Machine-learning estimates, not calculations

## film of cubic SrPd2(111) on TiSi2(010) (Fddd)
ML-predicted r2SCAN+rVV10 results
W_sep: 2.38 J/m²

## film of trigonal Tm2O2S(0001) on cubic Cs2TeBr6(111)
ML-predicted r2SCAN+rVV10 results
W_sep: 0.33 J/m²

## Fm-3m HfO2(110) on F-43m CdSe(110)
ML-predicted r2SCAN+rVV10 results
W_sep: 0.72 J/m²

## film of β′-NbRu(101) on orthorhombic K2S3(110)
ML-predicted r2SCAN+rVV10 results
remark: this method failed a lab check: work of separation
W_sep: 1.82 J/m²

## film of tetragonal CuInSe2(110) on tetragonal CdGeAs2(110)
ML-predicted r2SCAN+rVV10 results
W_sep: 1.18 J/m²

## film of α-Ga(001) on fcc Ni(100)
ML-predicted r2SCAN+rVV10 results
W_sep: 3.75 J/m²

## film of C15 YNi2(100) on orthorhombic Ni3B(011)
ML-predicted r2SCAN+rVV10 results
W_sep: 3.74 J/m²

## film of hexagonal La(0001) on orthorhombic FeAl6(111)
ML-predicted r2SCAN+rVV10 results
W_sep: 2.48 J/m²

## film of orthorhombic CaAg(001) on cubic ScPt(110)
ML-predicted r2SCAN+rVV10 results
W_sep: 1.69 J/m²

## film of cubic Mo3Ga(110) on orthorhombic Co2Si(001)
ML-predicted r2SCAN+rVV10 results
W_sep: 4.91 J/m²

## film of tetragonal NbAs(103) on trigonal Ni2In3(0001)
ML-predicted r2SCAN+rVV10 results
W_sep: 1.75 J/m²

## Re(0001)/MgB-terminated MgB2(10−14)
ML-predicted r2SCAN+rVV10 results
remark: this method has passed no lab check, and failed one on pairs that react
W_sep: 3.34 J/m²

## P63/mmc Ru(10-10) on Aem2 Bi2TeO5(100)
ML-predicted r2SCAN+rVV10 results
remark: this method failed a lab check: work of separation
W_sep: 1.32 J/m²

## film of tetragonal FePt(100) on rhombohedral LiTaO3(11-20)
ML-predicted r2SCAN+rVV10 results
remark: this method failed a lab check: work of separation
W_sep: 1.75 J/m²

## I-4 Zr3Te(110) on C2/m Nb6C5(110)
ML-predicted r2SCAN+rVV10 results
W_sep: 4.87 J/m²

## film of tetragonal HfO2(001) on orthorhombic ZnSiN2(010)
ML-predicted r2SCAN+rVV10 results
W_sep: 3.01 J/m²

## film of cubic GaAs(100) on hexagonal CuAlO2(10-10)
ML-predicted r2SCAN+rVV10 results
W_sep: 0.69 J/m²

## film of monoclinic NbTe2(10-1) on trigonal Sb2Te(0001)
ML-predicted r2SCAN+rVV10 results
W_sep: 0.24 J/m²

## Pa-3 CuS2(110) on Fddd Sc2Te3(001)
ML-predicted r2SCAN+rVV10 results
remark: this method failed a lab check: work of separation
W_sep: 0.95 J/m²

## film of double perovskite Ca3WO6(010) on cubic CdTe(110)
ML-predicted r2SCAN+rVV10 results
W_sep: 0.52 J/m²

## Fm-3m Rb2PtCl6(111) on Fm-3m PbF2(111)
ML-predicted r2SCAN+rVV10 results
W_sep: 0.36 J/m²

## film of monoclinic ZrSe3(001) on cubic CaS(100)
ML-predicted r2SCAN+rVV10 results
W_sep: 0.32 J/m²

## film of cubic ZnAl2O4(100) on α-NdB3O6(10-1)
ML-predicted r2SCAN+rVV10 results
W_sep: 1.83 J/m²

## film of cubic VH2(111) on orthorhombic NbB(001)
ML-predicted r2SCAN+rVV10 results
W_sep: 3.06 J/m²

## film of hexagonal Sr(0001) on hexagonal PtSn(10-10)
ML-predicted r2SCAN+rVV10 results
W_sep: 1.93 J/m²

## film of hexagonal perovskite Ba5Ta4O15(0001) on rhombohedral B6P(0001)
ML-predicted r2SCAN+rVV10 results
W_sep: 0.37 J/m²

## film of B20 PdGa(110) on cubic ZnS(110)
ML-predicted r2SCAN+rVV10 results
remark: this method failed a lab check: work of separation
W_sep: 1.05 J/m²

## Pm-3m TbZn(110) on P42/nmc HfO2(100)
ML-predicted r2SCAN+rVV10 results
remark: this method failed a lab check: work of separation
W_sep: 2.19 J/m²

## film of fcc Pd(100) on cubic AlP(110)
ML-predicted r2SCAN+rVV10 results
remark: this method failed a lab check: work of separation
W_sep: 3.2 J/m²

## film of bcc Ta(100) on cubic TiW(110) [bcc (110)]
ML-predicted r2SCAN+rVV10 results
W_sep: 4.24 J/m²

## film of tetragonal Ba4As2O(001) on orthorhombic TcP3(100)
ML-predicted r2SCAN+rVV10 results
W_sep: 0.93 J/m²

## film of cubic DyH2(111) on CrB-type TaB(010)
ML-predicted r2SCAN+rVV10 results
W_sep: 3.15 J/m²